# ML estimates for real and hypothetical materials

According to ML-r²SCAN+U+rVV10 and HSE06, C21H17N (P-1) has a static εr of 3.74.
At the ML-r2SCAN level, CuCrTiO4 (P4122) shows a static εr of 27.0.
According to ML-r²SCAN, with HSE06's ε∞, B2O3 (C2/m) has a static εr of 4.45.
At the ML-r2SCAN level, BaSr2CaSb2O (No. 107) shows a static εr of 19.4.
At the ML-r²SCAN and r²SCAN+rVV10 level, KSeO3F (No. 12) shows a static εr of 4.78.
At the ML-r2SCAN level, Ba2PdH4 (No. 62) shows a static εr of 16.6.
At the ML-r2SCAN level, TiSn7O16 (R-3) shows a static εr of 15.8.
According to ML-r2SCAN, Li3InSiO5 (No. 33) has a static εr of 7.1.
At the ML-r2SCAN level, barium magnesium diphosphate (BaMgP2O7) (No. 2) shows a static εr of 8.4.
According to ML-r²SCAN+U and HSE06, Mn2CrP4WO16 (P21/c) has a static εr of 8.3.
At the ML-r²SCAN+rVV10 level, Sr2MgBiP (No. 12) shows a static εr of 16.2.
According to ML-r²SCAN and r²SCAN+rVV10, Ba3Bi4 (No. 43) has a static εr of 21.5.
At the ML-r2SCAN level, Na2Si2Se5 (No. 63) shows a static εr of 8.9.
At the ML-r²SCAN and r²SCAN+rVV10 level, Cs6OBr4 (No. 167) shows a static εr of 6.50.
According to ML-r²SCAN and HSE06, CuZnPtO4 (Imma) has a static εr of 9.2.
According to ML-r2SCAN, PtSc7B24O48 (P1) has a static εr of 6.02.
At the ML-r2SCAN level, Bi3O4Cl (No. 160) shows a static εr of 31.1.
According to ML-r²SCAN and r²SCAN+rVV10, TaS4 (No. 15) has a static εr of 7.5.
According to ML-r2SCAN, BaLaAgO3 (No. 11) has a static εr of 14.6.
At the ML-r²SCAN and r²SCAN+rVV10 level, Sr2CaBi2 (No. 15) shows a static εr of 16.6.
According to ML-r²SCAN and r²SCAN+rVV10, K4Na8Si6Pb3S18 (No. 5) has a static εr of 12.8.
According to ML-r²SCAN and r²SCAN+rVV10, BiSnBS4 (P21) has a static εr of 28.2.
According to ML-r2SCAN, AlRuSO6 (No. 4) has a static εr of 10.2.
At the ML-HSE06 level, Mg3MoO6 (No. 146) shows a static εr of 17.2.